Estimates, from a fitted model

For each compound: ML-estimated energy of formation [eV/at.]; ML-estimated volume per atom V₀ [Å^3]; ML-estimated thermal conductivity [W/(m K)]; ML-estimated Hill shear modulus [GPa]
NdCo0.7Fe0.3O2.985, -2.66, 11.27, 3.3, 76
K2CaC3N3, -0.44, 20.6, 2.3, 8.6
La3Li5, -0.02, 27.4, 14, 10.4
V0.13Mo1.93S3, -0.84, 16.77, 4.2, 57
Cr2P2O9, -2.32, 10.95, 6.9, 61
MoSr2I2O9, -1.89, 15.64, 1.1, 25.6
Bi3Sn2P3H26, 0.14, 13.37, 1.4, 8.8
GdTlO2, -2.55, 17.53, 1.6, 34.8